# Output of a DFT surrogate for possibly hypothetical materials (not simulated directly)

Q: What does ML-r2SCAN+rVV10 shifted to the HSE06 gap give for orthorhombic RbLi(NH₂)₂ in Pnma?
A: The refractive index at 589 nm (along c) is 1.66.

Task: estimate the ML-r2SCAN shifted to the HSE06 gap result for tetragonal Hf₂OsPtSb₂ in I4̄2d.
Answer: refractive index at 589 nm (along c) 4.74

Q: What does ML-r2SCAN+U shifted to the HSE06 gap give for orthorhombic LiVO(PO₄) in Pna2₁?
A: The refractive index at 589 nm (along c) is 1.97.

Task: estimate the ML-r2SCAN shifted to the HSE06 gap result for tetragonal KLi₂SeO₅ in I4/mmm.
Answer: refractive index at 589 nm (along c) 1.62

Q: What does ML-r2SCAN+rVV10 shifted to the HSE06 gap give for rhombohedral Na₂BaNi₂F₈ in R3̄m?
A: The refractive index at 589 nm (along c) is 1.52.

Q: What does ML-r2SCAN+rVV10 shifted to the HSE06 gap give for orthorhombic NaTl₄Cl₅ in Immm?
A: The refractive index at 589 nm (along c) is 2.12.

Task: estimate the ML-r2SCAN+U shifted to the HSE06 gap result for orthorhombic Ag₂GaCrF₈ in Cmmm.
Answer: refractive index at 589 nm (along c) 1.61

Q: What does ML-r2SCAN+rVV10 shifted to the HSE06 gap give for rhombohedral KSbI₃ in R3?
A: The refractive index at 589 nm (along c) is 2.93.

Task: estimate the ML-r2SCAN+rVV10 shifted to the HSE06 gap result for tetragonal Mg₂HgCd₂Se₅ in I4̄m2.
Answer: refractive index at 589 nm (along c) 2.70

Task: estimate the ML-r2SCAN shifted to the HSE06 gap result for NaAlO2 in R-3m.
Answer: refractive index at 589 nm (along c) 1.65

Task: estimate the ML-r2SCAN+rVV10 shifted to the HSE06 gap result for Fr2PdGe2 in Pmma.
Answer: refractive index at 589 nm (along c) 3.90

Q: What does ML-r2SCAN+rVV10 shifted to the HSE06 gap give for orthorhombic Na₂RbGaAs₂ in Ibam?
A: The refractive index at 589 nm (along c) is 3.46.

Q: What does ML-r2SCAN shifted to the HSE06 gap with spin–orbit coupling give for rhombohedral RbGaI₂ in R3̄m?
A: The refractive index at 589 nm (along c) is 2.20.

Task: estimate the ML-r2SCAN+rVV10 shifted to the HSE06 gap result for tetragonal AcNbS₄ in I4₁/amd.
Answer: refractive index at 589 nm (along c) 2.80

Q: What does ML-r2SCAN+U+rVV10 shifted to the HSE06 gap give for K2Sr2IrRuCl12 in P-31c?
A: The refractive index at 589 nm (along c) is 1.78.

Task: estimate the ML-r2SCAN shifted to the HSE06 gap result for trigonal Fr₃KOs₂O₈ in P3̄m1.
Answer: refractive index at 589 nm (along c) 1.92